ML-HSE06 + SOC gives the interface of In₀.₁₈₇₅Al₀.₈₁₂₅As₀.₅P₀.₅ with Ga₀.₃₇₅In₀.₆₂₅P, strained to AlAs₀.₅₆₂₅P₀.₄₃₇₅ (001) (remark: this method failed a lab check) an electron barrier from the first layer into the second of 0.05 eV. ML-HSE06 + SOC predicts that the interface of In₀.₉₃₇₅Al₀.₀₆₂₅As₀.₃₇₅P₀.₆₂₅ with GaSb₀.₅P₀.₅, strained to InP (001) (remark: this method failed a lab check) has an electron barrier from the first layer into the second of 0.50 eV. ML-HSE06 + SOC predicts that the interface of Al₀.₂₅Ga₀.₇₅P₀.₁₈₇₅Sb₀.₈₁₂₅ with Al₀.₈₁₂₅In₀.₁₈₇₅As, strained to InP (001) (remark: this method failed a lab check) has an electron barrier from the first layer into the second of -0.22 eV. ML-HSE06 + SOC predicts that Si0.15625Ge0.71875Sn0.125/AlAs0.9375P0.0625 on Ge(001) (remark: this method failed a lab check) has an electron barrier from the first layer into the second of -0.08 eV.